Approximate values from a learned model for materials that may not exist

We ran ML-r2SCAN meta-GGA on the (113) surface of Pt3SnO8 (space group P2/m) and found that its valence band maximum below the vacuum level is 6.81 eV.

When Zr on Bi's site in CaBi2O4 (space group C2/c) is calculated with ML-DD-RSH-CAM (remark: further charges may be stable), the transition level ε(+1/0) measured from the VBM is 4.10 eV.

We ran ML-r2SCAN meta-GGA on orthorhombic TiO2 (100) (space group Pbcn) (from the bulk band edges) and found that its valence band maximum below the vacuum level is 7.94 eV.

When (ZnO)0.81(P2O5)0.19 glass is calculated with ML-r2SCAN+rVV10 (remark: a learned potential made the glass), the modulus of elasticity in tension is 73 GPa.